Machine-learning estimates, not calculations

Formula	Space group	System	Functional	Remark	Result
beta-gallium oxide	No. 12	In$_\text{Ga}$-C$_\text{Ga}$ complex	ML-predicted DFT-HSE06	-	binding energy (positive if they attract) (between neutral defects) 0.21 eV
magnesium oxide	-	Cu$_\text{i}$-C$_\text{Mg}$ complex	ML-estimated DFT-HSE06	shallow levels aren't counted	transition level above valence band (0/-1) 4.82 eV
m-hafnium oxide	-	Hf$_\text{i}$-Fe$_\text{Hf}$ complex	ML-estimated DFT-HSE06	-	binding energy (positive if they attract) (between neutral defects) 7.16 eV
sapphire (alumina)	-	Ca$_\text{Al}$-Be$_\text{Al}$ complex	surrogate DFT-HSE06	-	binding energy (positive if they attract) (Be_Al(+1) + Ca_Al(0) → Be_Al–Ca_Al(+1)) 1.24 eV
aluminum nitride	-	Te$_\text{N}$-Sn$_\text{Al}$ complex	ML-predicted DFT-HSE06	-	binding energy (positive if they attract) (Sn_Al(+1) + Te_N(+2) → Sn_Al–Te_N(+3)) -1.08 eV
monoclinic ZrO2	P21/c	interstitial Li next to interstitial Mn	surrogate DFT-HSE06	-	binding energy (positive if they attract) (Li_i(+1) + Mn_i(+2) → Li_i–Mn_i(+3)) -0.21 eV
BN	F-43m	Mg on B's site next to Sn on B's site	ML-DFT-HSE06	shallow levels aren't counted	transition level below conduction band (0/-2) 0.19 eV
2H-molybdenum disulfide	No. 194	K$_\text{i}$-H$_\text{i}$ complex	ML-estimated DFT-HSE06	-	binding energy (positive if they attract) (H_i(+1) + K_i(+1) → H_i–K_i(+2)) -0.24 eV
silicon carbide	No. 216	N–vacancy pair moving on the C sublattice, 3C, doubly negative	ML-predicted DFT-HSE06	-	migration barrier 3.72 eV
alpha-quartz silica	-	Sb$_\text{Si}$-As$_\text{Si}$ complex	ML-predicted DFT-HSE06	shallow levels aren't counted	transition level below conduction band (+2/0) 4.86 eV
hexagonal lanthanum oxide	No. 164	Sn$_\text{La}$-Be$_\text{La}$ complex	ML-predicted DFT-HSE06	-	binding energy (positive if they attract) (Be_La(-1) + Sn_La(+1) → Be_La–Sn_La(0)) 0.51 eV
diamond (carbon)	-	Si$_\text{C}$-N$_\text{C}$ complex	surrogate DFT-HSE06	-	binding energy (positive if they attract) (Fermi level at the conduction band's bottom) 1.3 eV